Values estimated by a neural network for materials that may not exist (not calculations).

compound; theory; result
LaOS(110) [Cmce]/AlInAs₂(001) [P-4m2] [zincblende (100)] heterointerface; ML-r2SCAN+rVV10 with HSE06 band edges; VBM of LaOS relative to AlInAs₂ -0.16 eV
SrF₂(110) [Fm-3m]/ZnS(110) [F-43m] heterointerface; ML-r2SCAN+rVV10 with HSE06 band edges; VBM of SrF₂ relative to ZnS -4.14 eV